the BaHfxSn1−xO3 (x = 0.25)–PbHfxGe1−xO3 (x = 0.5) heterointerface on a (001) BiGaO3 substrate was studied in an ML model of a dielectric-dependent hybrid with spin–orbit coupling (remark: this method failed a lab check), where its valence band discontinuity ΔEv (positive if higher in the first layer) equals -1.42 eV.